{"compound": "Sc2Si2O7", "space_group": "C2/m", "system": "Mn on Sc's site", "method": "ML-DD-RSH-CAM", "remark": "further charges may be stable", "E(0/−) - E_VBM [eV]": 3.71}
{"compound": "GeO2", "space_group": "P212121", "system": "boron incorporated on the germanium sublattice (B_Ge)", "method": "ML-DD-RSH-CAM", "remark": "further charges may be stable", "E(0/−) - E_VBM [eV]": 3.77}